Estimated by a model fitted to DFT

Crystal & Symmetry & Case & Method & Migration barrier [eV] \\
\hline
diamond-cubic silicon & Fd-3m & migration of the Ga interstitial, q=-1 & ML-r2SCAN & 0.84 \\